Output of a DFT surrogate:

crystal & symmetry & method & remark & result \\
\hline
amorphous W73Si21Ta6 oxide & - & ML-DFT (r2SCAN) & a learned potential made the glass & static dielectric constant 9 \\
B5 H2 K1 O9 & P21/c & ML-DFT (r2SCAN) & - & shear modulus 16 GPa \\
Ti with Li in solid solution (750 K) & - & ML-DFT (r2SCAN) & - & free energy of segregation to grain boundaries -0.2 eV \\
Fe6 P3 Rh6 Sr1 & F-43m & ML-r2SCAN, from the Fermi surface & - & mean plasma frequency 2.4 eV \\